Estimates for ideal, clean interfaces

Calculations on an Y<sub>2</sub>BiO<sub>2</sub> (001) [I4/mmm]/Ba<sub>2</sub>ZnN<sub>2</sub> (110) [I4/mmm] stack with ML-estimated r2SCAN+rVV10 (remark: this method failed a lab check: work of separation) yield a work of separation per unit area of 1.44 J/m2.

Calculations on a ZrB<sub>2</sub> (10-11) [P6/mmm]/PtSn<sub>2</sub> (110) [Fm-3m] stack with ML-estimated r2SCAN+rVV10 yield a work of separation per unit area of 2.24 J/m2.

With ML-estimated r2SCAN+rVV10, we obtain for a GeSe (001) [Pnma]/BiFeO<sub>3</sub> (11-20) [R3c] stack a work of separation per unit area of 0.62 J/m2.

Calculations on a Nb<sub>3</sub>Au (111) [Pm-3n]/Cu<sub>3</sub>PSe<sub>4</sub> (010) [Pmn2<sub>1</sub>] stack with ML-estimated r2SCAN+rVV10 (remark: this method failed a lab check: work of separation) yield a work of separation per unit area of 3.15 J/m2.

With ML-estimated r2SCAN+rVV10, we obtain for TiAl(101) on Sr-ended SrMoO3(001) (cubic perovskite structure) (remark: this method has passed no lab check, and failed one on pairs that react) an interface separation energy of 1.26 J/m2.

With ML-estimated r2SCAN+rVV10, we obtain for a Nb<sub>3</sub>Ge (111) [Pm-3n]/As (0001) [R-3m] stack a work of separation per unit area of 2.79 J/m2.

Calculations on a Ta<sub>2</sub>AlC (0001) [P6<sub>3</sub>/mmc]/MgBe<sub>2</sub>N<sub>2</sub> (0001) [P-3m1] stack with ML-estimated r2SCAN+rVV10 (remark: this method failed a lab check: work of separation) yield a work of separation per unit area of 4.09 J/m2.

Calculations on Cr(110) on Mo2N(100) (anti-anatase structure) with ML-estimated r2SCAN+rVV10 (remark: this method has passed no lab check, and failed one on pairs that react) yield an interface separation energy of 3.94 J/m2.

Calculations on a ScPd<sub>3</sub> (100) [Pm-3m]/Yb (110) [Fm-3m] stack with ML-estimated r2SCAN+rVV10 yield a work of separation per unit area of 2.74 J/m2.

Calculations on a MgAu (110) [Pm-3m]/CaTiO<sub>3</sub> (100) [Pnma] stack with ML-estimated r2SCAN+rVV10 (remark: this method failed a lab check: work of separation) yield a work of separation per unit area of 1.21 J/m2.

Calculations on a Pt<sub>2</sub>Te<sub>3</sub> (0001) [R-3m]/Ir<sub>4</sub>Si<sub>5</sub> (100) [P2<sub>1</sub>/m] stack with ML-estimated r2SCAN+rVV10 yield a work of separation per unit area of 0.84 J/m2.

With ML-estimated r2SCAN+rVV10, we obtain for a NbGe<sub>2</sub> (0001) [P6<sub>2</sub>22]/ZrO<sub>2</sub> (111) [Fm-3m] stack (remark: this method failed a lab check: work of separation) a work of separation per unit area of 1.35 J/m2.